Estimates from a network trained on simulations for materials that may not exist

Calculations on HgZn7Te8 (space group F-43m) with ML-r2SCAN+rVV10 and r2SCAN yield a largest longitudinal piezoelectric stress constant of 0.03 C/m2.
With ML-DFT-r2SCAN, we obtain for Pr2Ag2SeO3 (space group Fmm2) a largest longitudinal piezoelectric stress constant of 0.29 C/m2.
Calculations on sodium aluminium diphosphate (space group P21) with ML-DFT-r2SCAN yield a largest longitudinal piezoelectric stress constant of 0.36 C/m2.
Calculations on Hf2Fe2AlSb (space group I-42d) with ML-DFT-r2SCAN yield a largest longitudinal piezoelectric stress constant of 0.42 C/m2.
With ML-DFT-r2SCAN, we obtain for cubic zirconium oxysulfide a largest longitudinal piezoelectric stress constant of 0.62 C/m2.
Calculations on KHg2YS4 (space group Ama2) with ML-DFT-r2SCAN yield a largest longitudinal piezoelectric stress constant of 0.41 C/m2.
With ML-r2SCAN+U and HSE06, we obtain for SrNiF4 (space group Cmc21) a largest longitudinal piezoelectric stress constant of 0.81 C/m2.
With ML-DFT-r2SCAN, we obtain for Ba2ZnGe2OSe6 (space group P-421m) a largest longitudinal piezoelectric stress constant of 0.15 C/m2.
Calculations on S4Br2O15 (space group P1) with ML-r2SCAN+rVV10 and r2SCAN yield a largest longitudinal piezoelectric stress constant of 0.17 C/m2.
With ML-DFT-r2SCAN, we obtain for Li2HgSnTe4 (space group I-42m) a largest longitudinal piezoelectric stress constant of 0.09 C/m2.
With ML-DFT-r2SCAN, we obtain for Ag2ZnAc2S5 (space group Cm) a largest longitudinal piezoelectric stress constant of 0.53 C/m2.
With ML-DFT-r2SCAN, we obtain for Mg6MnCdSe8 (space group P-43m) a largest longitudinal piezoelectric stress constant of 0.24 C/m2.
With ML-DFT-r2SCAN, we obtain for Ag2ZnSiSe4 (space group Pmn21) a largest longitudinal piezoelectric stress constant of 0.22 C/m2.
With ML-r2SCAN+rVV10 and r2SCAN, we obtain for selenium monosulfide (space group C2) a largest longitudinal piezoelectric stress constant of 0.18 C/m2.
Calculations on Be2TeSe (space group I-42d) with ML-DFT-r2SCAN yield a largest longitudinal piezoelectric stress constant of 0.30 C/m2.
Calculations on ScCuSeS (space group P3m1) with ML-DFT-r2SCAN yield a largest longitudinal piezoelectric stress constant of 0.40 C/m2.